Surrogate-model predictions

Crystal  Theory  Remark  Result
cubic ScB12 (111) on a C15 LuIr2 (111) substrate  ML-predicted r²SCAN+rVV10  -  work of separation per unit area 6.04 J/m^2
I4/mmm Pt2Si(112) on Cmcm HfSi2(021)  ML-predicted r²SCAN+rVV10  -  work of separation per unit area 2.82 J/m^2
orthorhombic Bi2SiO5 (100) on an orthorhombic Sr2Si (001) substrate  ML-predicted r²SCAN+rVV10  -  work of separation per unit area 1.91 J/m^2
Au(001) on LaScO3(100) (orthorhombic perovskite structure)  ML-predicted r²SCAN+rVV10  this method failed a lab check: a work of adhesion's change between two substrates  interface separation energy 1.07 J/m^2
tetragonal SnO2 (110) on an orthorhombic KNbO3 (010) substrate  ML-predicted r²SCAN+rVV10  -  work of separation per unit area 1.52 J/m^2
cubic LaPd3 (110) on an orthorhombic AuSn4 (001) substrate  ML-predicted r²SCAN+rVV10  -  work of separation per unit area 2.52 J/m^2
hexagonal Pd2Si (11-21) on a tetragonal CdSnAs2 (110) substrate  ML-predicted r²SCAN+rVV10  this method failed a lab check: work of separation  work of separation per unit area 1.41 J/m^2
CuPd(110) on Zr-ended Zr2SnC(0001) (211 MAX structure)  ML-predicted r²SCAN+rVV10  this method has passed no lab check, and failed one on pairs that react  interface separation energy 4.41 J/m^2